Calculated results with some random noise added

The N_i defect directly beside an interstitial O atom in 4H-SiC was studied in approximate HSE06 (remark: N_i–O_i can rearrange into a lower defect; N_i can rearrange into a lower defect), where its stabilization energy of the pair in N_i(+1) + O_i(+1) → N_i–O_i(+2) equals 1.98 eV. The 1NN complex of an extra N atom between lattice sites with a single Si atom replacing Hf in monoclinic HfO2 was studied in approximate HSE06 (remark: N_i can rearrange into a lower defect), where its equilibrium binding energy at the host's own trapped hole's level equals 2.28 eV.